- IrSbO3 (C2/m, No. 12), temp. 300 K: ML-r²SCAN phonon thermal conductivity κph in grains of size 100 nm 7 W/(m·K)
- PdV2F12 (R-3, No. 148), temp. 300 K: ML-r2SCAN+U phonon thermal conductivity κph in grains of size 100 nm 1.6 W/(m·K)
- RbH2PO4 (RDP) (Fdd2, No. 43), temp. 300 K: ML-r²SCAN phonon thermal conductivity κph in grains of size 100 nm 1.2 W/(m·K)
- Al7O12 (Immm, No. 71), temp. 300 K: ML-r²SCAN phonon thermal conductivity κph in grains of size 100 nm 9 W/(m·K)
- CuCrO4 (copper chromate) (Pnma, No. 62), temp. 300 K: ML-r²SCAN phonon thermal conductivity κph in grains of size 100 nm 3.2 W/(m·K)
- Ag2RuF6 (P-62m, No. 189), temp. 300 K: ML-r²SCAN phonon thermal conductivity κph in grains of size 100 nm 1.0 W/(m·K)
- Si2S3 (P-31m, No. 162), temp. 300 K: ML-r2SCAN+rVV10 phonon thermal conductivity κph in grains of size 100 nm 6 W/(m·K)
- CaPu2PtO6 (P2_1/c, No. 14), temp. 300 K: ML-r²SCAN phonon thermal conductivity κph in grains of size 100 nm 2.7 W/(m·K)